# ML estimates for real and hypothetical materials (not simulated directly)

ML-r2SCAN+rVV10 run on Pb3O4(110)/Ge(111) (remark: this method failed a lab check) finished: work of interfacial separation = 1.2 J/m2
ML-r2SCAN+rVV10 run on CuAl(001)/Mg(10-11), coincidence cell 3 (remark: this method failed a lab check) finished: work of interfacial separation = 2.2 J/m2
ML-r2SCAN+rVV10 run on PrCd(110)/Cu(100), coincidence cell 4 (remark: this method failed a lab check) finished: work of interfacial separation = 2.5 J/m2
ML-r2SCAN+rVV10 run on Cmcm TiSi2(010) on Fm-3m VN(100) (remark: this method failed a lab check) finished: work of interfacial separation = 2.4 J/m2
ML-r2SCAN+rVV10 run on P3121 Te(10-10) on P-4m2 CdZnTe2(112) [zincblende (110)] (remark: this method failed a lab check) finished: work of interfacial separation = 0.3 J/m2
ML-r2SCAN+rVV10 run on KMgH3(110)/InSb(110) (remark: this method failed a lab check) finished: work of interfacial separation = 0.7 J/m2
ML-r2SCAN+rVV10 run on Pm-3n Mo3Ga(111) on Pca21 ZrO2(100) (remark: this method failed a lab check) finished: work of interfacial separation = 2.3 J/m2
ML-r2SCAN+rVV10 run on Ag3Sn(100)/BiNbO4(010) (remark: this method failed a lab check) finished: work of interfacial separation = 0.5 J/m2
ML-r2SCAN+rVV10 run on SrTl(100)/tetragonal GeO2(110), coincidence cell 3 (remark: this method failed a lab check) finished: work of interfacial separation = 2.2 J/m2
ML-r2SCAN+rVV10 run on Pnma SrNbO3(010) on I4/mmm WSi2(101) (remark: this method failed a lab check) finished: work of interfacial separation = 2.2 J/m2
ML-r2SCAN+rVV10 run on Xe(111)/tetragonal PbTiO3(210) (remark: this method failed a lab check) finished: work of interfacial separation = 0.2 J/m2
ML-r2SCAN+rVV10 run on PtF4(010)/MoO3(100) (remark: this method failed a lab check) finished: work of interfacial separation = 0.2 J/m2